Rough figures, taken from calculations and perturbed at random.

Approximate hybrid DFT (HSE06) | the (Si_In–Te_As) defect complex in CuAu-I ordered InGaAs2 (P-4m2, No. 115, ordered alloy phase) | binding energy (positive if they attract) (between neutral defects) | -0.5 eV
Note on Ru on 4H-SiC(000-1) (remark: this method failed its lab check): electron barrier with approximate r2SCAN with HSE06 band edges is 1.66 eV.
Within approximate r2SCAN with HSE06 band edges, the hole barrier for largely disordered CrZr deposited on a-Al2O3, interfacial oxygen 7 nm⁻² (remark: a learned potential made the glass; doubtful) comes to 5.13 eV.
The approximate PBE0 result for the binding energy (positive if they attract) (Si_Al(+1) + v_Al(-3) → Si_Al–v_Al(-2)) of the (Si_Al–V_Al) defect complex in theta-Al2O3 (remark: v_Al(-3) may not be converged) is 1.67 eV.
The approximate dielectric-dependent hybrid with spin–orbit coupling data give the electron barrier from the first layer into the second for the interface of YScO3 with LaGaO3 on SrTiO3(001) (remark: this method failed a lab check: barrier for electrons) as about -1.33 eV.
In this work, the hole barrier for monolayer MoS2 with an a-Ta0.7Si0.3O2.35 overlayer (remark: a learned potential made the glass; this method failed its lab check) at the approximate r2SCAN with hybrid band edges level is 2.37 eV.
Going by approximate hybrid DFT (HSE06), the transition level below conduction band (+4/+2) for N on O's site next to Ti on Ga's site in β-Ga2O3 (C2/m) (remark: N_O–Ti_Ga(+4) may not be converged) should be about 3.57 eV.
[approximate DFT (r2SCAN)] The segregation energy (from the interior of In0.25Ga0.75N) for the copper interstitial at the interface between In0.25Ga0.75N and the GaN(0001) substrate (at a coverage of 2.85 × 10¹⁴ atoms cm⁻²) is about -0.01 eV.
At the approximate DFT (r2SCAN) level, the lowest energy found relative to the nearest pair (charge -2, 5.55 Å apart) for the (B_Ge–B_Ge) defect complex in zincblende SiGe (F-43m, No. 216, ordered alloy phase) is -0.19 eV.
[approximate r2SCAN+rVV10 with HSE06 band edges] The valence offset (film less substrate) for AlGa3N4(010) (Cm) [wurtzite (11-20)]/ZrSiO4(110) (I41/amd) is about 2.60 eV.
The value we adopt for the approximate r2SCAN+rVV10 with HSE06 band edges conduction offset (film less substrate) of InSe(0001) (R3m)/Si(111) (Fd-3m) is about 0.72 eV.
The predicted work of separation for Bi2GeTe4(0001) (R-3m) deposited on BiF3(100) (Pnma), using approximate r2SCAN+rVV10, is about 0.7 J/m².
For HfSeS on HfSSe (remark: this method failed a lab check: barrier for holes), the hole barrier from the lower sheet into the upper expected from approximate r2SCAN+rVV10 with HSE06 band edges is about 0.20 eV.
The approximate hybrid DFT (HSE06) prediction for the transition level above valence band (0/-1) of Al on Hf's site next to Ta on Hf's site in HfO2 (Pca21) is about 4.8 eV.
The lowest energy found relative to the nearest pair (charge 0, 5.02 Å apart) obtained with approximate DFT (r2SCAN) for the (Al_Zn–N_O) defect complex in monoclinic indium gallium zinc oxide (InGaZnO4) (P2/m, No. 10, ordered alloy phase) is 0.5 eV.
The migration barrier (in all three dimensions) for Mo_i migration in zinc telluride (ZnTe) (neutral charge state) (remark: The search reached its limit of time before it had tried every likely hop, so a lower path is likelier than usual; At the highest saddle the closed shell isn't the lowest electronic state; If the spin changes on the way, to 4 unpaired electrons, the barrier in r2SCAN could be as low as 0.58 eV; If the spin changes on the way, to 4 unpaired electrons, the barrier in HSE06 could be as low as 0.59 eV; If the spin changes on the way, to 2 unpaired electrons, the barrier in r2SCAN in the smaller cell could be as low as 1.16 eV), according to approximate DFT (r2SCAN), is about 1.8 eV.
Next is In2Se3-oct/InSe bilayer (remark: this method failed a lab check: barrier for holes), where approximate r2SCAN+rVV10 with HSE06 band edges puts the hole barrier from the lower sheet into the upper at about 0.30 eV.
Q: What is the approximate HSE06 with spin–orbit coupling hole barrier from the first layer into the second for the interface of MgS with ZnTe0.375S0.625 on GaAs(110)? A: about -1.9 eV.
